Estimates for ideal, clean interfaces

## Pm-3n W(100) on Cmc21 K2S3(010)
estimated r²SCAN+rVV10 results
remark: this method failed a lab check: work of separation
W_sep: 3.2 J/m2

## Y(0001) on HfO2(001) (baddeleyite structure)
estimated r²SCAN+rVV10 results
remark: this method failed a lab check: a work of adhesion's change between two substrates
W_sep: 2.3 J/m2

## Ta(110) on an YSi(010) substrate
estimated r²SCAN+rVV10 results
remark: this method has passed no lab check, and failed one on pairs that react
W_sep: 2.5 J/m2

## film of cubic Laves phase YRh2(100) on hexagonal V2AlC(0001)
estimated r²SCAN+rVV10 results
W_sep: 4.1 J/m2

## film of body-centered cubic Na(111) on cubic Ir(111)
estimated r²SCAN+rVV10 results
W_sep: 2 J/m2

## Pm-3m TiTc(110) on C2/c MgGeO3(110)
estimated r²SCAN+rVV10 results
remark: this method failed a lab check: work of separation
W_sep: 1.8 J/m2

## film of hexagonal ScAl3C3(0001) on rhombohedral CaPdF6(01-12)
estimated r²SCAN+rVV10 results
W_sep: 4.1 J/m2

## Au(111) on a TaB(101) substrate
estimated r²SCAN+rVV10 results
remark: this method has passed no lab check, and failed one on pairs that react
W_sep: 2.9 J/m2

## film of cubic HfC(100) on monoclinic HfO2(11-1)
estimated r²SCAN+rVV10 results
remark: this method failed a lab check: work of separation
W_sep: 1.5 J/m2

## film of orthorhombic HfTe5(010) on orthorhombic PdSi(101)
estimated r²SCAN+rVV10 results
W_sep: 0.8 J/m2

## film of tetragonal WSi2(001) on cubic Ir(110)
estimated r²SCAN+rVV10 results
W_sep: 5.2 J/m2

## film of hexagonal HfB2(10-11) on body-centered cubic Na(100)
estimated r²SCAN+rVV10 results
W_sep: 1.3 J/m2

## film of CdI2-type PdTe2(0001) on tetragonal MnIr(110)
estimated r²SCAN+rVV10 results
W_sep: 2.4 J/m2

## film of cubic ScAl3(110) on hexagonal SrPd5(10-10)
estimated r²SCAN+rVV10 results
W_sep: 4.4 J/m2

## R32 Ni3Se2(10-11) on Fd-3m YRh2(100)
estimated r²SCAN+rVV10 results
W_sep: 2.1 J/m2

## film of cubic SrO(100) on orthorhombic Ca2Ge(001)
estimated r²SCAN+rVV10 results
W_sep: 0.8 J/m2